These notes report only estimates from a machine-learned model of what the named methods would give, not calculations or measurements. Some random noise has been added.

Our surrogate r2SCAN estimate of the segregation energy (final minus initial energy as the dopant leaves the semiconductor interior for the best interface site) for sulfur on the Si sublattice placed at the Nb₃Pt-on-Si(110) interface (remark: an idealized interface) is -2.95 eV.
The surrogate r2SCAN value of the bulk-to-interface transfer energy (dopant energy at the best interface site minus that in the semiconductor) for the Fe_i defect at the interface of Ge(110) with an overlayer of Mo (remark: an idealized interface) is about -3.1 eV.
For an interstitial boron atom at an interface site in the NbCrN/Si(001) stack (remark: an idealized interface), we find the surrogate r2SCAN bulk-to-interface transfer energy (dopant energy at the best interface site minus that in the semiconductor) to be -3.9 eV.
For the interface segregation energy (lowest-energy interface site minus semiconductor bulk site) for a single ruthenium interstitial at the TiB₂ (AlB2 type)/Si(111) interface (remark: an idealized interface), the surrogate r2SCAN value is about -2.2 eV.
If you need the dopant segregation energy (best interface site relative to the semiconductor interior, negative if the interface is preferred) for a substitutional indium atom at the interface between a-Zn₀.₇Zr₀.₃O₁.₃ and Si(001) (remark: an idealized interface; a learned potential made the glass), surrogate r2SCAN gives about 0.33 eV.
Next is an extra zinc atom between lattice sites at an interface site in the PdCu₃/Si(110) stack (remark: an idealized interface), where surrogate r2SCAN puts the interfacial segregation energy at -2.0 eV.
Within the surrogate r2SCAN approximation, the segregation energy (final minus initial energy as the dopant leaves the semiconductor interior for the best interface site) for substitutional gallium on the Si site at the interface of BaGe on Si(001) (remark: an idealized interface) takes the value -1.08 eV.
